# Properties predicted by machine learning for possibly hypothetical materials

| formula | space group | theory | formation enthalpy [eV/atom] |
|---|---|---|---|
| CaZrInOsSe5 | #63 | ML-r2SCAN | -1.04 |